Estimates for ideal, clean interfaces

ML-r²SCAN+rVV10 gives P63/mmc NiSb(10-11) on Pm-3m ScPt(110) a work of separation of 2.37 J/m².

ML-r²SCAN+rVV10 predicts that P42/nmc Nb4O5(100) on F-43m LiZnN(110) (remark: this method failed a lab check: work of separation) has a work of separation of 3.72 J/m².

ML-r²SCAN+rVV10 gives a cubic CoAl(100)/cubic GaSb(110) junction (remark: this method failed a lab check: work of separation) a work of separation of 3.28 J/m².

ML-r²SCAN+rVV10 gives a trigonal TiTe2(0001)/fcc Pt(111) junction a work of separation of 1.52 J/m².

ML-r²SCAN+rVV10 predicts that a B2 VTc(110)/hexagonal AuSn(0001) junction has a work of separation of 3.17 J/m².

ML-r²SCAN+rVV10 predicts that a hexagonal TaB2(10-12)/cubic TiW(100) [bcc (100)] junction has a work of separation of 5.24 J/m².

ML-r²SCAN+rVV10 predicts that a tetragonal MoSi2(001)/cubic SrSe(100) junction (remark: this method failed a lab check: work of separation) has a work of separation of 0.77 J/m².

ML-r²SCAN+rVV10 predicts that a trigonal SrZn2As2(0001)/zinc-blende ZnTe(111)A junction has a work of separation of 0.75 J/m².

ML-r²SCAN+rVV10 gives Ru(0001) bonded to MoC(10−10) (remark: this method has passed no lab check, and failed one on pairs that react) a work of separation of 5.41 J/m².

ML-r²SCAN+rVV10 predicts that a rhombohedral Ni3S2(01-12)/pyrite-type CuS2(100) junction has a work of separation of 1.84 J/m².

ML-r²SCAN+rVV10 gives a tetragonal WO3(001)/cubic Mg2Ge(111) junction a work of separation of 1.15 J/m².

ML-r²SCAN+rVV10 predicts that a fcc Cu(100)/tetragonal Mo3B2(110) junction has a work of separation of 4.18 J/m².